Estimates, from a fitted model

Each compound, then its ML-estimated forbidden gap [electronvolts]
O21Sr5Yb8Zn4: 3.79
Pd0.15Sn0.85F2: 3.72
HBr0.25Cl0.75: 7.22
Al0.15B0.85N: 5.87
EuTaO4: 4.40
AgNbSe4Tl2: 1.66
K1.84Cs0.16PdCl4: 1.88
Zn0.2CrCu0.8O2: 2.88
In0.7Cr0.3NO0.052: 1.35
DyNb0.94Sb0.06O4: 4.74
La1.1Ti0.9O2.28N0.66: 2.44
CuSi(NbS3)2: 1.25
HoS6: 2.04
BaNd2Se5Zn: 1.99
Pb3SI3F: 2.10
Mn0.61Zn0.39GeN2: 2.61